Machine-learning estimates, not calculations

With estimated r²SCAN+rVV10, we obtain for a cubic SrHg(110)/α-CaF₂(110) junction (remark: this method failed a lab check: work of separation) an ideal work of separation of 1.15 J m-2.
With estimated r²SCAN+rVV10, we obtain for a cubic YSb(100)/3C-Ag(111) junction an ideal work of separation of 1.3 J m-2.
With estimated r²SCAN+rVV10, we obtain for Pm-3n Mo3Ge(100) on P63/mmc Ti(0001) an ideal work of separation of 5 J m-2.
With estimated r²SCAN+rVV10, we obtain for Cr(110) on top of Sr-terminated orthorhombic perovskite-type SrHfO₃(010) (remark: this method failed a lab check: a work of adhesion's change between two substrates) an ideal work of separation of 1.38 J m-2.
Calculations on a cubic IrP₃(110)/cubic KZnF₃(110) junction with estimated r²SCAN+rVV10 yield an ideal work of separation of 0.93 J m-2.
With estimated r²SCAN+rVV10, we obtain for an α-Ti₂Se(010)/rhombohedral GeTe(112̄0) junction (remark: this method failed a lab check: work of separation) an ideal work of separation of 2.09 J m-2.
Calculations on a NaCl-type HgPo(100)/half-Heusler YNiSb(110) junction with estimated r²SCAN+rVV10 (remark: this method failed a lab check: work of separation) yield an ideal work of separation of 1.7 J m-2.
With estimated r²SCAN+rVV10, we obtain for a tetragonal K₂PdCl₄(001)/hexagonal CdS(112̄0) junction an ideal work of separation of 0.31 J m-2.
Calculations on a cubic LaH₂(110)/full-Heusler Co₂FeGa(111) junction with estimated r²SCAN+rVV10 yield an ideal work of separation of 2.15 J m-2.
With estimated r²SCAN+rVV10, we obtain for a body-centered cubic Mo(100)/monoclinic Ir₄Si₅(101̄) junction an ideal work of separation of 4.15 J m-2.
With estimated r²SCAN+rVV10, we obtain for a TiSi₂(111) (Fddd)/orthorhombic Ni₂Si(001) junction an ideal work of separation of 3.36 J m-2.
Calculations on Pb(111) on top of Fe2P-type Pd₂Si(101̄1) with estimated r²SCAN+rVV10 (remark: this method has passed no lab check, and failed one on pairs that react) yield an ideal work of separation of 1.63 J m-2.